{"formula": "Pb2ZnO3", "sg": "C2/m", "xc": "ML-HSE06 with spin-orbit coupling where it matters, over all directions", "average electron effective mass [m₀]": 0.46}
{"formula": "La₂TaNbO₈ (lanthanum tantalum niobium oxide)", "sg": "P2/c", "xc": "ML-r2SCAN+rVV10", "predicted energy band gap [eV]": 3.99}
{"formula": "Al₂Mg₂O₅/ML WS₂ heterojunction", "xc": "ML-r2SCAN with hybrid band edges", "remark": "a learned potential made the glass; this method failed a lab check", "conduction band offset (Al₂Mg₂O₅ relative to WS₂) [eV]": 2.49}
{"formula": "glassy Sc₀.₅Si₀.₃₉Ga₀.₁₁O₁.₂₉₇N₀.₂₆₆", "xc": "ML-r2SCAN+rVV10", "remark": "a learned potential made the glass", "E_form [eV atom⁻¹]": -2.94}
{"formula": "Sr-Zn-In compound Sr₆ZnIn₅", "sg": "P2/m", "xc": "ML-r²SCAN", "Drude plasma energy ħΩ_p [eV]": 4.32}
{"formula": "RaVPo₃", "sg": "Cmc2₁", "xc": "ML-r2SCAN+rVV10", "ΔEf [eV atom⁻¹]": -0.81}
{"formula": "CrVWO₇ (chromium vanadium tungsten oxide)", "sg": "P-1", "xc": "ML-r2SCAN+U", "effective mass of holes [m₀]": 13.9}
{"formula": "BeS(110)/CaMg₂Bi₂(0001)", "xc": "ML-r2SCAN+rVV10", "remark": "this method failed a lab check", "interface separation energy [J/m²]": 0.36}
{"formula": "La-Zn compound LaZn₁₂", "sg": "I4/mmm", "xc": "ML-r²SCAN", "Drude plasma energy ħΩ_p [eV]": 5.49}
{"formula": "In0.3125Al0.6875As/In0.4375Ga0.5625As on GaSb(001)", "xc": "ML-HSE06 + spin-orbit coupling", "remark": "this method failed a lab check", "valence-band edge of In₀.₃₁₂₅Al₀.₆₈₇₅As above that of In₀.₄₃₇₅Ga₀.₅₆₂₅As [eV]": -0.30}
{"formula": "Ba₂MnTeO₆", "sg": "I4/m", "case": "(101) face, from the bulk band edges", "xc": "ML-r2SCAN+U", "ionization potential [eV]": 3.25}
{"formula": "glassy Y₀.₅Si₀.₄₆Ti₀.₀₄O₁.₁₀₅N₀.₄₃", "xc": "an ML model of a learned potential", "dens. [g/cm³]": 4.13}
{"formula": "Li₅GaS₄ (lithium gallium sulfide)", "sg": "P-42m", "xc": "ML-r²SCAN", "modulus of elasticity in shear [GPa]": 26.9}
{"formula": "Sc₂Mg₃Si₃ (scandium magnesium silicide)", "sg": "P6₃/mcm", "xc": "ML-r²SCAN", "ΔEf [eV atom⁻¹]": -0.41}
{"formula": "CaMnFe₄O₈ (calcium manganese iron oxide)", "sg": "R3m", "case": "Mn and Fe on each other's sites, charge: 0", "xc": "ML-r2SCAN+U", "E_f (close antisite pair) [eV]": -0.11}
{"formula": "NiSnTaO₆ (nickel tin tantalum oxide)", "sg": "P4₂nm", "xc": "ML-HSE06", "electronic contribution to the dielectric constant": 5.97}
{"formula": "Cmcm Hf3AlN(001) on Cmcm LaRh(010)", "xc": "ML-r2SCAN+rVV10", "remark": "this method failed a lab check", "interface separation energy [J/m²]": 2.31}
{"formula": "HfO₂ covered by crystalline Hf₃Mg, with 4.5 interfacial O atoms per nm²", "xc": "ML-r²SCAN", "remark": "a learned potential made the glass; this method failed a lab check", "effective work function of the metal on the dielectric [eV]": 3.49}
{"formula": "Tl2Au4S3", "sg": "Pmmn", "xc": "ML-r²SCAN", "bulk modulus [GPa]": 25.8}
{"formula": "RbNa2PuBr6", "sg": "R3", "case": "(2-1-16) surface", "xc": "ML-r2SCAN+rVV10", "γ_surf [J/m²]": 0.26}
{"formula": "Y₂ThS₅ (yttrium thorium sulfide)", "sg": "Pnma", "xc": "ML-r2SCAN+rVV10", "ΔEf [eV atom⁻¹]": -2.39}
{"formula": "Fd-3m YNi2(100) on P-4m2 AlGaAs2(001) [zincblende (100)]", "xc": "ML-r2SCAN+rVV10", "remark": "this method failed a lab check", "interface separation energy [J/m²]": 2.54}
{"formula": "HfO₂ covered by largely disordered La₃Pt", "xc": "ML-r²SCAN", "remark": "a learned potential made the glass", "unrelaxed interfacial separation energy per unit area [J/m²]": 3.60}
{"formula": "Ca₆VO₈ (calcium vanadium oxide)", "sg": "Fm-3m", "case": "(110) face, from the bulk band edges", "xc": "ML-HSE06", "ionization potential [eV]": 3.95}
{"formula": "YCoIn", "sg": "I4mm", "xc": "ML-r²SCAN", "modulus of elasticity in shear [GPa]": 43.5}
{"formula": "KCa₂PaS₄ (potassium calcium protactinium sulfide)", "sg": "R-3m", "case": "(0001) face", "xc": "ML-r²SCAN", "γ_surf [J/m²]": 0.56}
{"formula": "Ti-Pd-Au compound TiPdAu₃", "sg": "Cm", "xc": "ML-r²SCAN", "ΔEf [eV atom⁻¹]": -0.42}
{"formula": "V-Ir-Au compound V₂IrAu", "sg": "Pmmm", "xc": "ML-r²SCAN", "Drude plasma energy ħΩ_p [eV]": 4.04}
{"formula": "ZnFeAl₄O₈ (zinc iron aluminum oxide)", "sg": "F-43m", "xc": "ML-HSE06", "predicted energy band gap [eV]": 3.27}
{"formula": "InBr2Cl", "sg": "C2/m", "xc": "ML-r2SCAN+rVV10", "average electron effective mass [m₀]": 0.50}
{"formula": "Ba-Ni-Rh-Cu compound BaNiRhCu", "sg": "R3m", "xc": "ML-r²SCAN", "Drude plasma energy ħΩ_p [eV]": 3.05}
{"formula": "SnMo₂O₈ (tin molybdenum oxide)", "sg": "P-3m1", "case": "point defect Hᵢ", "xc": "ML-r2SCAN with HSE06 band edges", "remark": "further charges may be stable", "charge-state transition level (+1/0) referenced to the VBM [eV]": 3.67}